Estimates, from a fitted model

Columns: ML-estimated bulk modulus [GPa]; ML-estimated θ_D [K]; ML-estimated modulus of rigidity [GPa]; ML-estimated Young's modulus [gigapascals]
Ni$_{1.01}$O$_{0.7}$S$_{0.3}$ 153 463 70 178
Nb$_{0.11}$Mo$_{0.89}$B$_{2}$ 288 784 196 482
AgH 55 233 19.0 52
BaN 32.2 191 17.3 43.7
Li$_{3}$Eu$_{2}$Dy$_{4}$Sb$_{3}$O$_{17}$ 137 435 67 172
CHNSe 9.8 180 5.3 13.5
Sr$_{2}$Zn$_{2}$NiMo$_{2}$O$_{2}$ 103 303 52 134
Nd$_{2}$H$_{12}$O$_{9}$ 49.0 391 22.0 57
Ga$_{0.35}$Fe$_{0.65}$O$_{2}$H 154 595 69 183
Mo$_{3}$La$_{5.18}$N$_{1.82}$ 78 200 31.3 84
Ni$_{2}$GeC (P6$_{3}$/mmc) 176 413 73 190
MnRhB 188 456 93 235
MgZrSNi 106 391 56 145
Ti$_{3}$Sn 111 297 43.8 119
VMg$_{2}$ 65 389 34.9 88
Ta$_{0.2}$W$_{0.8}$B 345 548 219 539